# Machine-learning estimates (not first-principles results)

[ML-r²SCAN] Ca₄In₈Mo₃Ir₂Pt₃ (space group #6): least unscreened plasma energy over polarisations = 1.87 eV
[ML-r²SCAN] Sr₁₅TlZn₆Ga₂ (space group #140): absorption of a small sphere in water (700 to 1350 nm) = 6.73 μm²/μm³
[ML-r²SCAN] PtGeO (space group #29): electron polaron mass = 0.364 m_e
[ML-r²SCAN] WN₂ (space group #194): vibrational free energy (50 K) = 95.5 meV/atom
[ML-r²SCAN] Ca3Si9P36Pb (space group R3m): vibrational free energy (298 K) = 20 meV/atom
[ML-r²SCAN] PdV₂As (space group #131): reflectance (450 nm) = 54.8 %
[ML-r²SCAN+rVV10 shifted to the HSE06 gap] Y₂Mg₄C₃Se (space group #164): efficiency of an ideal solar cell 0.5 μm thick by direct absorption = 14.4 %
[ML-r²SCAN+U] TiGa₂FePd₂O₈ (space group #2): hole mass (along c) = 4.4 m_e
[ML-r²SCAN+U and HSE06] Sr₃NiTa₂Se₉ (space group #164): strongest infrared line's intensity = 2000 km/mol
[ML-r²SCAN] Rb₂BaU₃TiZnS₁₁ (space group #160), calculated at 300 K: heat capacity weighted anharmonic linewidth percent of frequency = 3.47
[ML-r²SCAN] Gd₂O₂(CN₂) (space group #194): minimum lattice thermal conductivity = 0.84 W/(m K)
[ML-r²SCAN] RuIr₃ (space group #221): wavelength (dip in reflectance) = 531 nm